Q: What does ML-r2SCAN+U give for Ca₂CoWO₆ (P2₁/c)?
A: The K0 is 157 GPa.